{"compound": "BaxCa1−xSnO3 (x = 0.5)/CaZrO3 heterostructure grown on PrScO3(001)", "method": "an ML model of a dielectric-dependent hybrid+SOC", "remark": "this method failed a lab check", "hole barrier from the first layer into the second [eV]": -0.29}
{"compound": "AgTaO3/KTaO3 heterostructure grown on LSAT(001)", "method": "an ML model of a dielectric-dependent hybrid+SOC", "remark": "this method failed a lab check", "hole barrier from the first layer into the second [eV]": 0.96}
{"compound": "NaNbO3/Ba0.5Ca0.5Hf0.25Sn0.75O3 heterostructure grown on BaTiO3(001)", "method": "an ML model of a dielectric-dependent hybrid+SOC", "remark": "this method failed a lab check", "hole barrier from the first layer into the second [eV]": 0.74}
{"compound": "BaZrxTi1−xO3 (x = 0.25)/LaAlxGa1−xO3 (x = 0.5) heterostructure grown on NdGaO3(001)", "method": "an ML model of a dielectric-dependent hybrid+SOC", "remark": "this method failed a lab check", "hole barrier from the first layer into the second [eV]": 0.06}
{"compound": "BaZrxHf1−xO3 (x = 0.25)/BaxCa1−xZrO3 (x = 0.5) heterostructure grown on La0.5Bi0.5ScO3(001)", "method": "an ML model of a dielectric-dependent hybrid+SOC", "remark": "this method failed a lab check", "hole barrier from the first layer into the second [eV]": 0.05}
{"compound": "BiGaO3/KTaO3 on CaHfO3(001)", "method": "an ML model of a dielectric-dependent hybrid+SOC", "remark": "this method failed a lab check", "hole barrier from the first layer into the second [eV]": 0.85}
{"compound": "β-Al1.25In0.25Ga0.5O3/β-(AlxIn1−x)2O3 (x = 0.75) heterostructure grown on β-Al0.5In0.25Ga1.25O3(010)", "method": "an ML model of a dielectric-dependent hybrid+SOC", "remark": "this method failed a lab check", "hole barrier from the first layer into the second [eV]": 0.10}
{"compound": "BaZr0.75Sn0.25O3/NaTa0.5Nb0.5O3 on KTa0.25Sb0.75O3(001)", "method": "an ML model of a dielectric-dependent hybrid+SOC", "remark": "this method failed a lab check", "hole barrier from the first layer into the second [eV]": -0.27}
{"compound": "β-Al1.25In0.5Ga0.25O3/β-AlIn0.5Ga0.5O3 on β-Ga2O3(001)", "method": "an ML model of a dielectric-dependent hybrid+SOC", "remark": "this method failed a lab check", "hole barrier from the first layer into the second [eV]": -0.16}
{"compound": "β-Al1.5In0.25Ga0.25O3/β-Al0.5In0.25Ga1.25O3 heterostructure grown on β-Al0.5Ga1.5O3(−201)", "method": "an ML model of a dielectric-dependent hybrid+SOC", "remark": "this method failed a lab check", "hole barrier from the first layer into the second [eV]": -0.34}
{"compound": "β-Al0.5Ga1.5O3/β-Al0.75In0.5Ga0.75O3 on β-Al0.75In0.5Ga0.75O3(010)", "method": "an ML model of a dielectric-dependent hybrid+SOC", "remark": "this method failed a lab check", "hole barrier from the first layer into the second [eV]": 0.09}
{"compound": "β-(InxGa1−x)2O3 (x = 0.25)/β-Al0.5In0.25Ga1.25O3 heterostructure grown on β-Al0.5In0.5GaO3(010)", "method": "an ML model of a dielectric-dependent hybrid+SOC", "remark": "this method failed a lab check", "hole barrier from the first layer into the second [eV]": -0.09}
{"compound": "SrSnxTi1−xO3 (x = 0.25)/LaScxLu1−xO3 (x = 0.5) heterostructure grown on SrTiO3(001)", "method": "an ML model of a dielectric-dependent hybrid+SOC", "remark": "this method failed a lab check", "hole barrier from the first layer into the second [eV]": -0.46}
{"compound": "β-(AlxGa1−x)2O3 (x = 0.125)/β-AlxIn1−xGaO3 (x = 0.5) heterostructure grown on β-AlGaO3(−201)", "method": "an ML model of a dielectric-dependent hybrid+SOC", "remark": "this method failed a lab check", "hole barrier from the first layer into the second [eV]": -0.49}
{"compound": "Ba0.5Ca0.5Zr0.75Ge0.25O3/AgNbO3 on KTaO3(001)", "method": "an ML model of a dielectric-dependent hybrid+SOC", "remark": "this method failed a lab check", "hole barrier from the first layer into the second [eV]": -1.18}
{"compound": "KTaO3/PbHfO3 on BaTiO3(001)", "method": "an ML model of a dielectric-dependent hybrid+SOC", "remark": "this method failed a lab check", "hole barrier from the first layer into the second [eV]": -0.88}
{"compound": "AgTaO3/BaSnO3 heterostructure grown on LaGaO3(001)", "method": "an ML model of a dielectric-dependent hybrid+SOC", "remark": "this method failed a lab check", "hole barrier from the first layer into the second [eV]": 1.19}
{"compound": "β-Al0.75Ga1.25O3/β-Al1.5In0.5O3 on β-Al0.25Ga1.75O3(010)", "method": "an ML model of a dielectric-dependent hybrid+SOC", "remark": "this method failed a lab check", "hole barrier from the first layer into the second [eV]": 0.26}
{"compound": "BaxSr1−xTiO3 (x = 0.5)/SrHfxSn1−xO3 (x = 0.75) heterostructure grown on SrTiO3(001)", "method": "an ML model of a dielectric-dependent hybrid+SOC", "remark": "this method failed a lab check", "hole barrier from the first layer into the second [eV]": 0.93}
{"compound": "β-Al1.5In0.5O3/β-Al1.5Ga0.5O3 on β-Ga2O3(001)", "method": "an ML model of a dielectric-dependent hybrid+SOC", "remark": "this method failed a lab check", "hole barrier from the first layer into the second [eV]": 0.03}
{"compound": "PbHfxTi1−xO3 (x = 0.25)/NaSbO3 heterostructure grown on PrScO3(001)", "method": "an ML model of a dielectric-dependent hybrid+SOC", "remark": "this method failed a lab check", "hole barrier from the first layer into the second [eV]": 1.52}
{"compound": "LaAlxY1−xO3 (x = 0.5)/BiLuO3 heterostructure grown on KNbO3(001)", "method": "an ML model of a dielectric-dependent hybrid+SOC", "remark": "this method failed a lab check", "hole barrier from the first layer into the second [eV]": -1.10}
{"compound": "PbSnO3/LaInxY1−xO3 (x = 0.25) heterostructure grown on KNbO3(001)", "method": "an ML model of a dielectric-dependent hybrid+SOC", "remark": "this method failed a lab check", "hole barrier from the first layer into the second [eV]": 0.49}
{"compound": "β-(AlxGa1−x)2O3 (x = 0.375)/β-(AlxGa1−x)2O3 (x = 0.625) heterostructure grown on β-AlIn0.5Ga0.5O3(010)", "method": "an ML model of a dielectric-dependent hybrid+SOC", "remark": "this method failed a lab check", "hole barrier from the first layer into the second [eV]": 0.10}